Surrogate-model predictions

Crystal	Space group	Case	Theory	Result
wurtzite ZnO	-	Cu_Zn-P_O pair	ML-predicted HSE06	binding energy for Cu_Zn(0) + P_O(+1) → Cu_Zn–P_O(+1) 0.87 eV
HfO2	Pca21	Y_Hf substitutional defect and a single W atom replacing Hf side by side	estimated HSE06	binding energy (attraction positive) for W_Hf(0) + Y_Hf(-1) → W_Hf–Y_Hf(-1) 0.06 eV
cubic BN	-	vacant N site paired with an extra Fe atom between lattice sites at nearest-neighbour distance	ML-estimated HSE06	binding energy (positive if they attract) (v_N(0) + Fe_i(0) → v_N–Fe_i(0)) 4.34 eV
wurtzite GaN	-	As on N's site next to Y on Ga's site	estimated HSE06	binding energy at E_F = the conduction band's bottom -0.37 eV
zinc-blende GaAs	-	nearest-neighbor pair of Si in place of one Ga atom and a C_Ga substitution	surrogate HSE06	binding energy (positive if they attract) (C_Ga(-1) + Si_Ga(+1) → C_Ga–Si_Ga(0)) 0.48 eV
fluorite CeO2	-	nearest-neighbor pair of an extra, interstitial C atom and N at an O site	ML-estimated HSE06	energy gain upon N_O(+3) + C_i(+4) → N_O–C_i(+7) -0.86 eV
α-quartz GeO2	-	O vacancy with the C interstitial as its nearest neighbour	ML-estimated HSE06	binding energy evaluated at mid-gap 1.36 eV
α-Al2O3	-	Cu on the Al sublattice adjacent to O at an interstitial site	ML-HSE06	binding energy associated with Cu_Al(0) + O_i(+1) → Cu_Al–O_i(+1) 1.04 eV
tetragonal SrTiO3	-	Ta at a site normally held by Ti in the first coordination shell of substitutional N on the O site	surrogate HSE06	binding energy of the +3 complex -0.15 eV
alpha-quartz SiO2	-	As_Si-Hf_Si complex	ML-estimated HSE06	energy released by the reaction As_Si(-1) + Hf_Si(0) → As_Si–Hf_Si(-1) 0.81 eV
C	Fd-3m	S substituting for C paired with interstitial F	surrogate HSE06	reaction energy gain for S_C(0) + F_i(-1) → S_C–F_i(-1) 1.03 eV
c-Si	-	H_i interstitial beside interstitial copper	ML-predicted HSE06	association energy for Cu_i(+1) + H_i(+1) → Cu_i–H_i(+2) -0.21 eV
HfSiO4	I41/amd	substitutional Be on the Si sublattice paired with substitutional S on the O sublattice	ML-predicted HSE06	pair binding energy (Be_Si(-2) + S_O(0) → Be_Si–S_O(-2)) 0.68 eV
β-Si3N4	-	Ca in place of one Si atom paired with La at a Si site	estimated HSE06	pair binding energy at total charge -2 0.29 eV
monoclinic ZrO2	-	H_i defect and Si substituting for Zr on neighbouring sites	ML-predicted HSE06	stabilization energy of the pair in Si_Zr(0) + H_i(-1) → Si_Zr–H_i(-1) 1.48 eV
2H-WSe2	-	nearest-neighbor pair of an extra, interstitial F atom and an extra, interstitial Cu atom	ML-estimated HSE06	binding energy evaluated at the conduction band's bottom 0.34 eV